Surrogate-model predictions for known or invented materials (not simulated directly):

formula, symmetry, system, method, remark, result
ScGa3SnGeS10, Pm, interstitial S, ML-r2SCAN+rVV10 with HSE06 band edges, further charges may be stable, charge-state transition level (1+/0) referenced to the VBM 0.74 eV
La9Sn2Sb7P6, "F-43m, #216", -, ML-DFT-HSE06, -, predicted bandgap energy 0.05 eV